formula, space group, method, remark, result
monoclinic BiTe2, "C2/c, no. 15", ML-r²SCAN, -, shear modulus of elasticity 10.5 GPa
trigonal Rb2ThAs2 (0001) surface, "P-3m1, no. 164", ML-r2SCAN+rVV10, -, IP 1.41 eV
tetragonal Ti2TaAu (110) surface, "P42/mmc, no. 131", ML-LDA, -, surface energy per unit area 2.65 J/m²
monoclinic Rb2OsS2F4, "P21/c, no. 14", ML-r²SCAN, -, effective hole mass 12.4 m_e
Cu2GaAlS4, I-4, ML-r²SCAN, -, high-frequency dielectric constant 6.68
orthorhombic Bi3FeO6, "Cmc21, no. 36", ML-r2SCAN+U, without LO-TO splitting, highest-frequency Γ mode without LO–TO splitting 647 1/cm
orthorhombic CaEuIn, "Pnma, no. 62", ML-r²SCAN, -, estimated bandgap energy 0.00 eV
non-crystalline Nb-Al-Ti-O (cation ratio Nb:Al:Ti = 39:31:30), -, ML-r2SCAN+rVV10, a learned potential made the glass, material density 4.04 g/cm3
monoclinic Gd4ZrSnO10, "C2/c, no. 15", ML-r2SCAN and HSE06, -, high-frequency dielectric constant 3.96
hexagonal V6AlGe (21-30) surface, "P-6m2, no. 187", ML-r²SCAN, -, surface energy per unit area 2.32 J/m²
C22H4F10N4O2, P-1, ML-r2SCAN+rVV10, -, conduction-band effective mass 4.2 m_e
monoclinic LiHg2GaS4, "C2/c, no. 15", ML-r²SCAN, -, E_form -0.68 eV per atom